Learned estimates of DFT results for materials that may not exist (not first-principles results):

PdIr2F9 (P321) by ML-r²SCAN => least unscreened plasma energy over polarisations 0.39 eV
CaVIn5 (P4/mmm) by ML-r²SCAN => least unscreened plasma energy over polarisations 3.66 eV
Sc6As3P2S (C2/m) by ML-r²SCAN => least unscreened plasma energy over polarisations 3.34 eV
La2Cu3Au2 (C2/m) by ML-r²SCAN => least unscreened plasma energy over polarisations 3.03 eV
BaSrFe4B2Pt7 (Cmcm) by ML-r²SCAN => least unscreened plasma energy over polarisations 1.81 eV
SnAsPPd8 (R3) by ML-r²SCAN => least unscreened plasma energy over polarisations 3.12 eV
Cu14TiSi (Amm2) by ML-r²SCAN => least unscreened plasma energy over polarisations 3.52 eV
La2MgInGe2 (R-3m) by ML-r²SCAN => least unscreened plasma energy over polarisations 2.43 eV
YAlGePd5 (P2/m) by ML-r²SCAN => least unscreened plasma energy over polarisations 3.30 eV
Y2PtAu3Al4 (P-4m2) by ML-r²SCAN => least unscreened plasma energy over polarisations 4.15 eV
Y2Cu4BPd4 (C2/m) by ML-r²SCAN => least unscreened plasma energy over polarisations 3.06 eV
Pt3Ir3Ga2 (Cmmm) by ML-r²SCAN => least unscreened plasma energy over polarisations 3.86 eV